AcCd2 [Imma]; ML-r2SCAN; bulk modulus 45.2 GPa
Li3In(BO3)2 [P21/c]; ML-HSE06; electronic permittivity 2.84
amorphous Al69Zr25Si6 oxide; ML-r2SCAN with HSE06's shift (remark: a learned potential made the glass; this method failed a lab check); predicted Tauc gap 5.57 eV
Sb2AlFe6 [P42/mnm], (110) slab; ML-r2SCAN; adsorption energy of F by r2SCAN -1.25 eV
RaReF6 [R-3m]; ML-HSE06; predicted band gap 4.18 eV
Na3InHfO5 [Cm]; ML-r2SCAN; energy of formation -2.42 eV/atom
RuAl(110) on ZnTiO3(10−14) (ilmenite structure); ML-r2SCAN+rVV10 with HSE06 band edges; electron barrier 1.38 eV
Be7CoNi7Ir2 [Immm]; ML-r2SCAN; phonon-limited resistivity at 300 K 9.8 μΩ cm
SrLaGaTiO6 [R3]; ML-r2SCAN; energy of formation -3.20 eV/atom
ZnCd4Ni3Pt16 [Cmmm]; ML-r2SCAN; predicted band gap 0.00 eV
SrP4 [I4/mmm], (100) surface; ML-r2SCAN; surface energy 0.37 J/m2
Pm-3m MgAu (110)/Pnma LaGaO3 (001) interface; ML-r2SCAN+rVV10 with HSE06 band edges (remark: this method failed a lab check); electron barrier 1.78 eV
Cr (110)/1L-InSe contact; ML-r2SCAN+rVV10 with HSE06 band edges (remark: this method failed a lab check); electron barrier 0.93 eV
GaSi5 [Cmce], neutral Si vacancy, Si-rich; ML-r2SCAN; defect formation energy 2.31 eV
Cs15Li3Fe7F39 [Aem2]; ML-r2SCAN+U; energy of formation -2.94 eV/atom
amorphous Ga72Fe28 oxide; ML-r2SCAN (remark: a learned potential made the glass); static dielectric constant 12.1
amorphous Fe71Zr29 oxynitride with 7% N; ML-r2SCAN+rVV10 (remark: a learned potential made the glass); Young's modulus 115 GPa
AlGa2Pd9N6O12 [Cmmm]; ML-r2SCAN+U; shear modulus 65 GPa
film of Cu3Au (111) on Al-ended LiAlO2 (101) (γ-LiAlO2 structure); ML-r2SCAN+rVV10 with HSE06 band edges; electron barrier 3.36 eV
amorphous 63B2O3–26Ta2O5–11Al2O3 (mol%); ML-r2SCAN+rVV10 (remark: a learned potential made the glass); density 3.94 g/cm³
SiPO3F [P21/c]; ML-r2SCAN+rVV10; hole mass 2.81 m_e
amorphous 70Al2O3–30Lu2O3 (mol%); ML-r2SCAN+rVV10 (remark: a learned potential made the glass); formation energy -3.40 eV/atom
copper zirconate (CuZrO3) [Pnma], (210) slab, from the bulk band edges; ML-r2SCAN; ionization energy 5.95 eV
Li2UTiN4 [P-1]; ML-r2SCAN; predicted band gap 1.24 eV